Estimates, from a fitted model

# ML-estimated static permittivity; ML-estimated band gap E_g [eV]; ML-estimated high-frequency dielectric constant; ML-estimated formation enthalpy [eV/at.]; ML-estimated thermal conductivity k [W/(m K)]
Ge0.79Te0.21O2: 12.1 4.25 3.60 -1.67 2.89
S6Sr2TeZn: 12.1 2.24 5.8 -1.17 0.88
P2Ni3S8: 7.9 1.72 6.3 -0.42 3.51
CuHCSeO5: 6.6 3.13 3.21 -0.98 1.53
HoGaO3: 14.1 5.09 3.76 -3.14 6.7
O9S2Ti: 15.1 3.41 3.35 -1.82 2.91
Pb2CrNbCe0.0144Pr0.0016O6.032: 111 2.11 6.5 -2.13 1.56
B2LaO6Sc: 13.7 6.26 3.44 -3.40 4.96
AuGaSe2: 13.1 1.15 8.6 -0.42 1.34
Ag0.75Na0.25Ti2BiO6: 171 2.83 6.1 -2.38 1.36
CaNb2O9Sr3: 32.8 3.88 4.18 -3.25 2.12
Ba5O15Ta2V2: 16.8 3.36 3.89 -3.18 1.54
CaNi0.92Al0.16Si1.8624Ge0.0576O6: 8.2 4.98 2.97 -2.91 4.16
Sr4NdB3O10: 11.0 5.77 3.02 -3.23 1.42
La4O12Zr3: 26.1 5.06 4.41 -3.86 2.47
In2Fe3O6: 12.8 1.77 4.42 -1.65 6.9